compound, space group, system, functional, remark, result
YPt3 on top of AlN (0001), -, -, ML-r2SCAN, -, energy per unit interface area 1.60 J m⁻²
TiAs2, I4/mcm, "neutral As vacancy (V_As), As-rich limit", ML-r2SCAN, -, defect formation energy 1.70 eV
amorphous SiO2/HfO2 with an oxide layer of Ta, -, -, ML-r2SCAN, a learned potential made the glass; this method failed a lab check; the HfO2 is largely crystalline, threshold voltage shift ΔV_th -0.220 V
MgCd2O2Se, Cmc2_1, Cl substitutional on O (Cl_O), ML-HSE06, further charges may be stable, (+1/0) thermodynamic transition level above the valence band edge 1.77 eV
trigonal La2O3 (01-11)/tetragonal La2O2Se (101), -, -, ML-r²SCAN+rVV10, this method failed a lab check, work of separation (WoS) 1.06 J m⁻²
CoPt (101)/IrF3 (0001), -, -, ML-r²SCAN+rVV10, this method failed a lab check, work of separation (WoS) 2.43 J m⁻²
BiSbTe3, R3m, Sn on Bi's site, ML-r²SCAN+rVV10 with HSE06 band edges, further charges may be stable, (0/-1) thermodynamic transition level above the valence band edge 0.00 eV
"P63/mmc MoTe2(0001) on Fm-3m HfN(100), fit 2", -, -, ML-r²SCAN+rVV10, this method failed a lab check, work of separation (WoS) 1.12 J m⁻²